| Crystal | Theory | Remark | E_form [eV per atom] |
|---|---|---|---|
| a-Te-Ge-Ga-S (39 at.% Ge, 14 at.% Ga and 5 at.% S, balance Te) | ML-r²SCAN+rVV10 | a learned potential made the glass | -0.06 |
| a-SiHfBON (24.1 at.% Si, 10.1 at.% Hf, 1.8 at.% B, 49.9 at.% O and 14.1 at.% N) | ML-r²SCAN+rVV10 | a learned potential made the glass | -2.65 |
| amorphous Sb25Ge8As3Se64 | ML-r²SCAN+rVV10 | a learned potential made the glass | -0.16 |
| amorphous W48Zr17P19Cu16 | ML-r2SCAN | a learned potential made the glass | -0.07 |
| a-Sn-H (41 at.% H, balance Sn, 1.885 g/cc) | ML-r²SCAN+rVV10 | a learned potential made the glass | 0.15 |
| amorphous Ta73Si24Hf3 oxide | ML-r²SCAN+rVV10 | a learned potential made the glass | -3.02 |
| a-Si3SbTe6 | ML-r²SCAN+rVV10 | a learned potential made the glass | 0.02 |
| amorphous Ti79Sn11Ge10 oxide | ML-r²SCAN+rVV10 | a learned potential made the glass | -2.98 |
| amorphous Cr83B10Nb7 | ML-r2SCAN | a learned potential made the glass | 0.38 |
| a-LaYAlON (21.7 at.% La, 12.9 at.% Y, 9.8 at.% Al, 34 at.% O and 21.7 at.% N) | ML-r²SCAN+rVV10 | a learned potential made the glass | -2.73 |
| a-Lu-S-Ge (30 at.% S and 28 at.% Ge, balance Lu) | ML-r²SCAN+rVV10 | a learned potential made the glass | -1.30 |
| Ti-Ge-Si metallic glass (18 at.% Ge and 16 at.% Si, balance Ti) | ML-r²SCAN+rVV10 | a learned potential made the glass | -0.49 |
| amorphous niobium germanium tungsten silicon oxide (Nb0.7Ge0.15W0.11Si0.04O2.46) | ML-r²SCAN+rVV10 | a learned potential made the glass | -2.60 |
| a-Ga-N-C (16 at.% N and 3 at.% C, balance Ga, 2.630 g/cc) | ML-r²SCAN+rVV10 | a learned potential made the glass | 0.04 |
| amorphous Sr61Al39 oxynitride with 22% N | ML-r²SCAN+rVV10 | a learned potential made the glass | -2.68 |
| amorphous yttrium barium oxide (Y0.55Ba0.45O1.275) | ML-r²SCAN+rVV10 | a learned potential made the glass | -3.41 |
| a-Ge-As-Te (24 at.% As and 21 at.% Te, balance Ge) | ML-r²SCAN+rVV10 | a learned potential made the glass | 0.11 |
| a-As-Se (48 at.% Se, balance As) | ML-r²SCAN+rVV10 | a learned potential made the glass | 0.00 |
| Fe-B-W metallic glass (19 at.% B and 15 at.% W, balance Fe) | ML-r2SCAN | a learned potential made the glass | 0.13 |
| a-Te-Mo-In (25 at.% Mo and 8 at.% In, balance Te) | ML-r²SCAN+rVV10 | a learned potential made the glass | -0.18 |
| a-S-Se-Sb-B (28 at.% Se, 26 at.% Sb and 11 at.% B, balance S) | ML-r²SCAN+rVV10 | a learned potential made the glass | -0.27 |
| amorphous indium gallium tin zinc oxide (In0.36Ga0.3Sn0.18Zn0.16O1.51) | ML-r²SCAN+rVV10 | a learned potential made the glass | -1.81 |
| a-Al-Ga-O (cation ratio Al:Ga = 50:50) | ML-r²SCAN+rVV10 | a learned potential made the glass | -2.60 |
| amorphous W73Cs27 oxide | ML-r²SCAN+rVV10 | a learned potential made the glass | -2.36 |